Estimates, from a fitted model

For each compound: ML-estimated band-gap energy [eV]; ML-estimated highest phonon frequency [cm⁻¹]; ML-estimated Young's modulus [gigapascals]
BiCuTeO6 2.0 728 128
TlCl0.5Br0.5 2.9 61.8 24.1
RbMgBr3 (P63/mmc) 6.2 291 21.1
Cu6AsO5F 2.1 755 55
RbGaSe2 2.7 273 29.5
K2Fe3V2O10H2 1.7 1607 77
Eu0.99Ce0.01Dy2O4 2.6 567 158
LaCa2LiH7 2.5 1264 92
Sb4GaO8 3.4 766 68
SrS0.9Se0.1 4.1 225 83
F2S3 3.0 650 13.9
Mn3Tl2Se4 (C2/c) 1.5 221 40.0
Ho1.8Tb0.2Si2O7 7.0 1059 176
Tl0.8In0.93Sn0.07Se2 (I4/mcm) 1.6 230 34.6
Na2Si0.97Hf0.03O3 6.0 995 84
ZnAgCsS2 3.1 337 35.3
Li2Zr(BO3)2 5.7 1281 131
CaScBrO2 (I4/mmm) 5.3 629 95
Zn0.9Mn0.1Te 2.3 212 56
CuFe4Ag2S7 0.59 374 49.1
AgNb2PSe10 1.3 442 35.3
Ta3CBr7N4 2.4 1512 28.6
Mo8Na5PH6O32 3.6 1785 51
MgAsSe 1.7 321 62
Pb0.98I0.02Te 0.33 32.6 59
CsMg2B3O7 7.0 1483 84
ZnP2MoO7 3.0 1181 107
La2S2.8Sb0.2 (Pnma) 2.2 308 84
HAg5Sb2Se8 1.0 658 27.1
Ca2Ni0.5Co0.5OsO6 0.42 725 147
Co0.95Be0.05Cl2 3.9 404 30.2
Co0.09Ni2.91V2O8 2.2 883 160